# Machine-learning estimates for materials that may not exist (not simulated directly)

| crystal | symmetry | functional | cohesive energy with spin-orbit coupling [eV/atom] |
|---|---|---|---|
| cubic IrRu2Sb | Fm-3m | ML-r2SCAN meta-GGA | 5.17 |
| monoclinic Rh2Ir2NiFe2Mg | P2/m | ML-r2SCAN meta-GGA | 5.03 |
| monoclinic In2MoO10Te2 | P2_1/c | ML-r2SCAN+rVV10 | 4.56 |
| orthorhombic SiW2MoS8 | Pmm2 | ML-r2SCAN+rVV10 | 5.12 |
| triclinic Ni3Ga12Sc2Ca | P1 | ML-r2SCAN meta-GGA | 3.62 |
| YTiAgHf | P4mm | ML-r2SCAN meta-GGA | 4.47 |
| tetragonal Ca2Pt4Si3Bi | P-4m2 | ML-r2SCAN meta-GGA | 4.86 |
| orthorhombic ordered Sr1.5Ca1.5Ga2 | Amm2 | ML-r2SCAN meta-GGA | 2.65 |
| cubic Co6Mn6C | Fd-3m | ML-r2SCAN meta-GGA | 4.29 |
| orthorhombic Ag7Pd5Ba | Imm2 | ML-r2SCAN meta-GGA | 3.46 |
| orthorhombic Sc3BaSi2 | Cmcm | ML-r2SCAN meta-GGA | 4.44 |
| triclinic SnTiScTe6 | P-1 | ML-r2SCAN+rVV10 | 3.54 |
| rhombohedral BiPt2Ga3 | R3 | ML-r2SCAN meta-GGA | 3.77 |
| Ba2OsO3N | Cmcm | ML-r2SCAN meta-GGA | 5.48 |
| triclinic C7H9AuN4S2 | P-1 | ML-r2SCAN+rVV10 | 4.53 |
| orthorhombic ZnTaSn2 | Pmmm | ML-r2SCAN meta-GGA | 3.62 |